A fitted model's guesses for known or invented materials:

Q: What does ML-r2SCAN give for MnRuV2 (space group P4/mmm)?
A: The cell volume per atom is 13 Å^3/atom.

Q: What does ML-r2SCAN+U give for GaZnO3 (space group Pnma)?
A: The cell volume per atom is 10 Å^3/atom.